Q: What does ML-r2SCAN give for HfCo2Zn (P42/mnm)?
A: The Drude plasma frequency is 2.64 eV.

Q: What does ML-DD-RSH-CAM give for a Ni substitutional on Mg in wurtz-stannite MgCu2SiS4 (remark: further charges may be stable)?
A: The (+/0) CTL above the VBM is 0.69 eV.

Task: estimate the ML-r2SCAN result for tetragonal Sn2Ru (I4/mcm) (remark: without LO-TO splitting).
Answer: highest phonon wavenumber at q = 0 (without LO–TO splitting) 219 cm⁻¹

Q: What does ML-r2SCAN give for monoclinic Sc5As4S2 (C2/m)?
A: The elastic shear modulus is 50 GPa.

Q: What does ML-RPBE give for a (0001)-oriented trigonal Ca4Bi2O9 surface (P-3c1)?
A: The adsorption energy of H2O calculated with the RPBE functional is -0.85 eV.

Task: estimate the ML-r2SCAN result for a PtTe/InP(001) Schottky contact.
Answer: interfacial energy γ 0.49 J m⁻²

Task: estimate the ML-r2SCAN result for orthorhombic Sn2Zn3Y3 (Cmcm).
Answer: formation energy per atom -0.61 eV/atom

Task: estimate the ML-r²SCAN+U+rVV10 result for a (001)-oriented triclinic CrZnF6 surface (P-1).
Answer: IP 9.12 eV

Q: What does ML-r²SCAN+rVV10 give for bilayer Nd2GaBr2 (remark: this method failed a lab check)?
A: The work of separation W_sep is 0.236 J m⁻².

Task: estimate the ML-r2SCAN result for the (211) surface of La6In2N (Fm-3m).
Answer: energy of hydrogen adsorption with the regularized-restored SCAN (r²SCAN) functional -1.05 eV

Q: What does ML-r²SCAN+rVV10 give for a (100)-oriented orthorhombic KBiS2 surface (Pnma) (from the bulk band edges)?
A: The IP is 5.29 eV.

Q: What does ML-r2SCAN give for a neutral Te vacancy defect in trigonal CuNi2Co3Te2 (P3m1) (Te-rich)?
A: The E_form is 1.82 eV.

Task: estimate the ML-r²SCAN+rVV10 with HSE06 band edges result for rhombohedral Ba2BiSbO6(11-20) on chalcopyrite CuBS2(101).
Answer: E_v(film) - E_v(substrate) -0.85 eV

Task: estimate the ML model of a learned potential result for amorphous As36Sb16Te48.
Answer: mass density 5.60 g/cm3

Q: What does ML-r2SCAN give for orthorhombic TaHfGa2N5 (Pca21)?
A: The predicted energy gap is 1.27 eV.

Q: What does ML-r2SCAN give for amorphous SiO2/HfO2 with an oxide layer of 75% Li and 25% Sr (remark: a learned potential made the glass; this method failed a lab check; the HfO2 is largely crystalline)?
A: The Vth change is -0.965 V.

Q: What does ML-r2SCAN give for a (010) slab of orthorhombic LaCrO3 (lanthanum chromite) (Ccce)?
A: The IP is 4.10 eV.

Q: What does ML-r²SCAN+rVV10 give for the (01-11) surface of Ba3Mg2Cu2Sb4 (P-3m1)?
A: The IP is 3.41 eV.

Task: estimate the ML-r²SCAN+U result for a (010)-oriented orthorhombic CuLiO2 surface (Cmcm).
Answer: IP 6.22 eV

Task: estimate the ML-r2SCAN result for orthorhombic IrNbTa6 (Cmmm).
Answer: predicted energy gap 0.00 eV

Q: What does ML-r²SCAN with HSE06 band edges give for a Ta substitutional on Ti in LiNbO3-type manganese titanate (remark: further charges may be stable)?
A: The (0/-) CTL above the VBM is 3.37 eV.

Task: estimate the ML-HSE06 result for trigonal HgZn2TeO2 (P-3m1).
Answer: predicted energy gap 0.00 eV

Task: estimate the ML-r²SCANh result for rhombohedral In4Zn3O9 (R3).
Answer: formation energy per atom -1.72 eV/atom

Q: What does ML-r²SCAN+rVV10 give for Li4P2Se6 (P-1)?
A: The B_0 is 23.6 GPa.